ML estimates for possibly hypothetical materials (not simulated directly)

crystal & method & ΦBn [eV] \\
\hline
Ag(001) on LiF(001) (rock salt structure) & ML-r2SCAN+rVV10 with HSE06 band edges & 6.07 \\
Au(111) on CeO2(110) (fluorite structure) & ML-r2SCAN+rVV10 with HSE06 band edges & 1.52 \\
wurtzite-structured AlN (10−10)/Ni (001) interface & ML-r2SCAN+rVV10 with HSE06 band edges & 3.22 \\
Ag(001) on NaTaO3(120) (orthorhombic perovskite structure) & ML-r2SCAN+rVV10 with HSE06 band edges & 0.04 \\
orthorhombic perovskite-structured LaScO3 (100)/Ru (0001) interface & ML-r2SCAN+rVV10 with HSE06 band edges & 2.36 \\
Cu(111) on Sr-ended SrZrO3(010) (orthorhombic perovskite structure) & ML-r2SCAN+rVV10 with HSE06 band edges & 2.11 \\
zircon-structured ScPO4 (100)/Zn (0001) interface & ML-r2SCAN+rVV10 with HSE06 band edges & 1.70 \\
Ca-terminated orthorhombic perovskite-structured CaZrO3 (010)/Pd (111) interface & ML-r2SCAN+rVV10 with HSE06 band edges & 2.70 \\